Output of a DFT surrogate for known or invented materials (not first-principles results).

tetragonal Sc<sub>2</sub>Ba<sub>4</sub>NaB<sub>8</sub>O<sub>18</sub>Cl<sub>3</sub> (space group P4<sub>2</sub>nm) was studied in ML-DFT (r2SCAN), where its electronic permittivity equals 2.94.
Within ML-hybrid DFT (HSE06), CoTeO4 (space group P21/c) is found to have an electronic permittivity of 4.39.
Within ML-hybrid DFT (HSE06), columbite-type Nb<sub>2</sub>MgO<sub>6</sub> is found to have an electronic permittivity of 4.28.
Within ML-hybrid DFT (HSE06), CaCO3 (space group Pbca) is found to have an electronic permittivity of 2.62.
cubic Sc<sub>5</sub>Bi<sub>3</sub>O<sub>12</sub> (space group Ia-3d) was studied in ML-HSE06+D3, where its electronic permittivity equals 4.90.
LiSe5H3O4As2·H2O (space group P1) was studied in ML-hybrid DFT (HSE06), where its electronic permittivity equals 3.94.
Within ML-hybrid DFT (HSE06), NaNbN2 (space group P21/c) is found to have an electronic permittivity of 6.32.
monoclinic Sn<sub>3</sub>Ga<sub>4</sub>Sr<sub>3</sub>P<sub>8</sub> (space group C2/m) was studied in ML-hybrid DFT (HSE06), where its electronic permittivity equals 10.5.
triclinic Sb<sub>3</sub>BiSe<sub>6</sub> (space group P-1) was studied in ML-r²SCAN and r²SCAN+rVV10, where its electronic permittivity equals 12.8.
triclinic C<sub>30</sub>H<sub>40</sub>Br<sub>2</sub>O<sub>2</sub>S<sub>2</sub> (space group P-1) was studied in ML-DFT (r2SCAN), where its electronic permittivity equals 2.85.
orthorhombic CrMnSb<sub>2</sub>O<sub>8</sub> (space group Cmmm) was studied in ML-hybrid DFT (HSE06), where its electronic permittivity equals 4.61.
K5Zr2F13 (space group C2/m) was studied in ML-hybrid DFT (HSE06), where its electronic permittivity equals 2.02.